Surrogate-model predictions for possibly hypothetical materials:

* LaCaRu2Si2 [P4mm]: ML-r²SCAN Im ε_inter at ħω = 1 eV 20
* Ba2Ni2Ru [Immm, orthorhombic]: ML-r²SCAN resistivity × MFP, worst axis 106 ×10⁻¹⁶ Ω m²
* CILaN2 [P21/m, monoclinic]: ML-r²SCAN phonon contribution to the Helmholtz free energy (T = 50 K) 79 meV/atom
* AlCu3Ni2 [Cmmm, orthorhombic]: ML-r²SCAN heat of formation with spin-orbit effects included -0.2 eV atom⁻¹
* CdTcO4Cl [C2/m]: ML-r2SCAN shifted to the HSE06 gap birefringence Δn at 589 nm 0.04
* Li9Si2GeS12 [P-43m]: ML-r2SCAN shifted to the HSE06 gap lowest photon energy with direct absorption coefficient α_dir ≥ 1 μm⁻¹ 1.3 eV
* As7Fe4O32SbZn8 [P1, triclinic]: ML-r2SCANh max. atomic moment 3.5 μB
* Cs6FeN4 [P42/nmc, tetragonal]: ML-r²SCAN bandwidth of the spin-wave dispersion 10 meV